{"formula": "PdS2", "sg": "R-3m", "xc": "ML-r2SCAN+D4", "rigidity modulus [GPa]": 22.5}
{"formula": "PdCsAs", "sg": "Immm", "xc": "ML-r²SCAN", "rigidity modulus [GPa]": 12.6}